Machine-learning estimates, not calculations

cubic ZrB12(100)/hexagonal BaAg5(11-21) stack by ML-estimated r²SCAN+rVV10 => work of separation 2.2 J/m²
tetragonal ZnGa2S4(100)/tetragonal AgYTe2(001) stack by ML-estimated r²SCAN+rVV10 => work of separation 0.3 J/m²
orthorhombic Si2N2O(110)/rhombohedral NaNO3(10-14) stack by ML-estimated r²SCAN+rVV10 => work of separation 1.1 J/m²
orthorhombic Pd2B(110)/orthorhombic WTe2(001) stack by ML-estimated r²SCAN+rVV10 => work of separation 1 J/m²
Rh(111) on B-ended Ta2B(001) (CuAl2 structure) by ML-estimated r²SCAN+rVV10 (remark: this method has passed no lab check, and failed one on pairs that react) => work of separation 5.3 J/m²
P4/mbm KAlF4(001) on P3121 GaAsO4(01-12) by ML-estimated r²SCAN+rVV10 => work of separation 0.3 J/m²
Ga(010) on a VC(110) substrate by ML-estimated r²SCAN+rVV10 (remark: this method has passed no lab check, and failed one on pairs that react) => work of separation 3 J/m²
P-421c Pd4Se(110) on P4/nmm PaAs2(001) by ML-estimated r²SCAN+rVV10 => work of separation 2.8 J/m²
hexagonal Lu(10-11)/hexagonal TiB2(0001) stack by ML-estimated r²SCAN+rVV10 => work of separation 5.2 J/m²
orthorhombic Y3Ge5(001)/rhombohedral B13C2(01-15) stack by ML-estimated r²SCAN+rVV10 => work of separation 2.7 J/m²
Fm-3m PbSe(100) on I-42m Ag2BaGeS4(001) by ML-estimated r²SCAN+rVV10 => work of separation 0.4 J/m²
P63/mmc Hf(10-10) on R-3m Y2C(10-14) by ML-estimated r²SCAN+rVV10 => work of separation 2.3 J/m²
trigonal Sb2Te(0001)/tetragonal Ca4P2O(001) stack by ML-estimated r²SCAN+rVV10 (remark: this method failed a lab check: work of separation) => work of separation 0.4 J/m²
cubic BaNbO3(110)/tetragonal NbAs(001) stack by ML-estimated r²SCAN+rVV10 => work of separation 2.5 J/m²
Tl(0001) on a TaSi2(0001) substrate by ML-estimated r²SCAN+rVV10 (remark: this method has passed no lab check, and failed one on pairs that react) => work of separation 1.5 J/m²
Ca(001) on ThO2(110) (fluorite structure) by ML-estimated r²SCAN+rVV10 (remark: this method failed a lab check: a work of adhesion's change between two substrates) => work of separation 0.8 J/m²
hexagonal YCo5(11-21)/hexagonal FeSn(0001) stack by ML-estimated r²SCAN+rVV10 => work of separation 3.4 J/m²
tetragonal Ba2Nb5O9(001)/hexagonal Ti3Al(0001) stack by ML-estimated r²SCAN+rVV10 => work of separation 2.3 J/m²
tetragonal HfSiS(001)/orthorhombic CaH2(001) stack by ML-estimated r²SCAN+rVV10 (remark: this method failed a lab check: work of separation) => work of separation 0.5 J/m²
cubic FeNi3(100)/hexagonal TaSi2(0001) stack by ML-estimated r²SCAN+rVV10 => work of separation 5.4 J/m²
rhombohedral RbDyO2(10-14)/cubic TiPtGe(110) stack by ML-estimated r²SCAN+rVV10 => work of separation 1.5 J/m²
P63/mmc Co(0001) on Pm-3n Mo3Si(100) by ML-estimated r²SCAN+rVV10 => work of separation 4.4 J/m²
SiO2(100) (P41212)/cubic AlSb(110) stack by ML-estimated r²SCAN+rVV10 => work of separation 1.8 J/m²
cubic Sr3BiN(110)/rhombohedral B6As(10-11) stack by ML-estimated r²SCAN+rVV10 => work of separation 1.2 J/m²
orthorhombic Pt2Ge3(100)/hexagonal Hf(10-10) stack by ML-estimated r²SCAN+rVV10 => work of separation 4.1 J/m²
hexagonal TaS2(0001)/hexagonal Ho(0001) stack by ML-estimated r²SCAN+rVV10 => work of separation 3.1 J/m²
P63/mmc PtSn(10-11) on Im-3m W(100) by ML-estimated r²SCAN+rVV10 => work of separation 4.3 J/m²
Pnnm PtO2(100) on I4/mmm Rb2CaH4(001) by ML-estimated r²SCAN+rVV10 => work of separation 0.5 J/m²
cubic Ta(110)/TaN(10-10) (P-6m2) stack by ML-estimated r²SCAN+rVV10 => work of separation 4.1 J/m²
CoAl(110) on TaN(110) (rock salt structure) by ML-estimated r²SCAN+rVV10 (remark: this method has passed no lab check, and failed one on pairs that react) => work of separation 3.7 J/m²
P4132 Ta3Al2C(110) on P-6m2 WC(11-20) by ML-estimated r²SCAN+rVV10 => work of separation 4.6 J/m²
cubic TbAs(100)/hexagonal BaAg5(0001) stack by ML-estimated r²SCAN+rVV10 => work of separation 1.4 J/m²